| Crystal | Theory | Density (d) [g/cc] |
|---|---|---|
| amorphous S47Sr26Mg22Ti5 oxide | an ML model of a learned potential | 3.43 |
| glassy Si0.52Ta0.32Al0.13Ti0.03O2.095 | an ML model of a learned potential | 3.79 |
| glassy As18S82 | an ML model of a learned potential | 2.40 |
| amorphous Ru53Y37Si10 oxide | an ML model of a learned potential | 4.70 |